Estimated by a model fitted to DFT

tetragonal NbAs(101)/rhombohedral NaYS$_{2}$(10-11) interface; ML-predicted r²SCAN+rVV10 (remark: this method failed a lab check: work of separation); work of separation 1 J/m^2
tetragonal CuAl$_{2}$(101)/hexagonal Tm(0001) interface; ML-predicted r²SCAN+rVV10; work of separation 3.02 J/m^2